Estimated by a model fitted to DFT

theta-aluminum oxide, C(O)–Ca(Al) center; ML-HSE06 (remark: shallow levels aren't counted); transition level above valence band (+1/0) 3.17 eV
4H-silicon carbide, Be(C)–P(C) center; surrogate HSE06; binding energy (positive if they attract) (Be_C(-2) + P_C(+1) → Be_C–P_C(-1)) 0.94 eV
zirconium silicate (I41/amd, #141), Na(Si)–S(O) center; ML-estimated HSE06 (remark: shallow levels aren't counted); transition level above valence band (+1/-1) 2.64 eV
Si (Fd-3m), Zr migration by the interstitial mechanism, diamond-cubic, charge 0; surrogate HSE06; migration barrier 2.19 eV
beta-gallium(III) oxide (C2/m, #12), Mn(Ga)–Zn(Ga) center; ML-predicted HSE06 (remark: shallow levels aren't counted); transition level above valence band (+1/0) 1.04 eV
CdTe (F-43m), F migration by the interstitial mechanism, zinc-blende, charge -1; estimated HSE06; migration barrier 0.9 eV
disilicon dinitride oxide (Cmc21, #36), W(Si)–Ni(i) center; ML-estimated HSE06; binding energy (positive if they attract) (W_Si(-1) + Ni_i(0) → W_Si–Ni_i(-1)) 0.98 eV
beta-silicon nitride, Ba(Si)–Sc(Si) center; ML-predicted HSE06 (remark: shallow levels aren't counted); transition level above valence band (-2/-3) 3.11 eV
monoclinic zirconium dioxide (P21/c, #14), interstitial scandium (Sc(i)) diffusion, charge state +3; ML-HSE06; migration barrier 2.11 eV
monoclinic hafnia (P21/c, #14), B(Hf)–Ba(Hf) center; surrogate HSE06 (remark: shallow levels aren't counted); transition level above valence band (0/-1) 0.9 eV
ZnS (F-43m), Hf migration by the vacancy mechanism, zinc-blende, on Zn's site, paired with a vacancy of Zn, charge 0; ML-r²SCAN; migration barrier 1.65 eV
hafnon (hafnium silicate), P(Si)–Cl(i) center; ML-estimated HSE06 (remark: shallow levels aren't counted); transition level below conduction band (-2/-4) 0.44 eV
alpha-quartz GeO2 (P3121), Si on Ge's site next to W on Ge's site; estimated HSE06 (remark: shallow levels aren't counted); transition level below conduction band (+2/+1) 2.64 eV
aluminum nitride, As(N)–Ba(Al) center; estimated HSE06; binding energy (positive if they attract) (Fermi level at the conduction band's bottom) 0.01 eV
ordered Hf0.5Zr0.5O2 (Pc, #7), Ca(Zr)–O(i) center, an ordered alloy; ML-HSE06; binding energy (positive if they attract) (Ca_Zr(-2) + O_i(-2) → Ca_Zr–O_i(-4)) 0.01 eV
hexagonal boron nitride, Se(N)–V(B) center; estimated HSE06 (remark: shallow levels aren't counted); transition level above valence band (+2/+1) 0.05 eV
tetragonal STO (I4/mcm, #140), Be(Sr)–Cl(i) center; estimated HSE06; binding energy (positive if they attract) (Be_Sr(0) + Cl_i(+1) → Be_Sr–Cl_i(+1)) 0.77 eV
gallium nitride, Nb(Ga)–Ta(Ga) center; estimated HSE06; binding energy (positive if they attract) (between neutral defects) 0.73 eV
indium phosphide, interstitial nickel (Ni(i)) diffusion, charge state 0; ML-predicted HSE06; migration barrier 0.69 eV
zinc blende boron arsenide, C(B)–K(i) center; estimated HSE06; binding energy (positive if they attract) (C_B(-1) + K_i(+1) → C_B–K_i(0)) 1.1 eV
aluminum arsenide, silicon–vacancy pair moving on the aluminum sublattice, charge state -2; surrogate r²SCAN; migration barrier 2.4 eV
rhombohedral perovskite LAO, Ca(La)–C(i) center; ML-HSE06; binding energy (positive if they attract) (Ca_La(-1) + C_i(+4) → Ca_La–C_i(+3)) 1.55 eV
α-quartz silica, C(O)–Te(O) center; ML-predicted HSE06 (remark: shallow levels aren't counted); transition level below conduction band (-1/-2) 2.23 eV
wurtzite beryllium oxide (P63mc, #186), B(Be)–In(Be) center; ML-HSE06 (remark: shallow levels aren't counted); transition level above valence band (-4/-5) 9.4 eV